Estimated by a model fitted to DFT

Compound	Functional	Work of separation per unit area [J/m2]
Imma BaAg2(011) on Pm-3m TiRe(100)	ML-estimated r²SCAN+rVV10	2.43